Estimated by a model fitted to DFT

crystal & functional & remark & work of separation [J m⁻²] \\
\hline
Pd(001) on top of TaN(001) (rock salt type) & ML-predicted r2SCAN+rVV10 & this method has passed no lab check, and failed one on pairs that react & 3.73 \\
orthorhombic ZrSi$_{2}$(001) on a tetragonal Mo$_{3}$B$_{2}$(100) substrate & ML-predicted r2SCAN+rVV10 & - & 4.38 \\
cubic SrTe(100) on a cubic YNiBi(100) substrate & ML-predicted r2SCAN+rVV10 & - & 1.34 \\
hexagonal Be(0001) on a tetragonal SrBr$_{2}$(100) substrate & ML-predicted r2SCAN+rVV10 & this method failed a lab check: work of separation & 0.46 \\
hexagonal PdTe(10$\bar{1}$1) on an orthorhombic IrSi(101) substrate & ML-predicted r2SCAN+rVV10 & - & 2.04 \\
cubic Au(111) on a rhombohedral GeTe(11$\bar{2}$0) substrate & ML-predicted r2SCAN+rVV10 & this method failed a lab check: work of separation & 1.08 \\
Cc Ga2Se3(010) on P-4m2 HgCdTe2(001) [zincblende (100)] & ML-predicted r2SCAN+rVV10 & - & 0.29 \\
orthorhombic Zr$_{2}$Se(100) on a monoclinic Zn$_{3}$Mo$_{2}$O$_{9}$(001) substrate & ML-predicted r2SCAN+rVV10 & this method failed a lab check: work of separation & 1.47 \\
Pt(001) on HfC(110) (rock salt structure) & ML-predicted r2SCAN+rVV10 & this method has passed no lab check, and failed one on pairs that react & 5.17 \\
P-6m2 NbN(10-11) on R-3 Mo3Te4(11-20) & ML-predicted r2SCAN+rVV10 & - & 1.69 \\
cubic DyH$_{2}$(111) on a cubic ScNiSb(100) substrate & ML-predicted r2SCAN+rVV10 & this method failed a lab check: work of separation & 1.62 \\
monoclinic Ca$_{3}$WO$_{6}$(010) on a cubic K$_{2}$O(110) substrate & ML-predicted r2SCAN+rVV10 & - & 1.27 \\
rhombohedral B$_{13}$C$_{2}$(0001) on a trigonal AlPO$_{4}$(0001) substrate & ML-predicted r2SCAN+rVV10 & this method failed a lab check: work of separation & 2.2 \\
tetragonal TiGa$_{3}$(101) on a cubic SrF$_{2}$(110) substrate & ML-predicted r2SCAN+rVV10 & this method failed a lab check: work of separation & 0.38 \\
tetragonal CuMnAs(001) on a monoclinic Pt$_{3}$Si(10$\bar{1}$) substrate & ML-predicted r2SCAN+rVV10 & - & 3.25 \\
Ni3Si (111) on top of LiCoO2 (0001) & ML-predicted r2SCAN+rVV10 & this method failed a lab check: work of separation & 0.95 \\
hexagonal ZrNi$_{3}$(10$\bar{1}$1) on a hexagonal RhTe(10$\bar{1}$1) substrate & ML-predicted r2SCAN+rVV10 & - & 3.07 \\
cubic Bi$_{2}$Ru$_{2}$O$_{7}$(110) on a cubic Y$_{2}$Ti$_{2}$O$_{7}$(110) substrate & ML-predicted r2SCAN+rVV10 & this method failed a lab check: work of separation & 1.93 \\
hexagonal Zr(10$\bar{1}$0) on a tetragonal K$_{2}$PdCl$_{4}$(111) substrate & ML-predicted r2SCAN+rVV10 & this method failed a lab check: work of separation & 2.31 \\
cubic Mo(110) on a trigonal PdTe$_{2}$(0001) substrate & ML-predicted r2SCAN+rVV10 & - & 2.56 \\
cubic MgCu$_{2}$(110) on a cubic PdAs$_{2}$(110) substrate & ML-predicted r2SCAN+rVV10 & - & 2.32 \\
P63/m LaBr3(10-10) on I4/mmm CaO2(001) & ML-predicted r2SCAN+rVV10 & - & 0.21 \\
trigonal Pd$_{3}$P$_{2}$S$_{8}$(0001) on a hexagonal BN(0001) substrate & ML-predicted r2SCAN+rVV10 & - & 0.15 \\
cubic SrTe(100) on a hexagonal GaN(10$\bar{1}$0) substrate & ML-predicted r2SCAN+rVV10 & - & 0.73 \\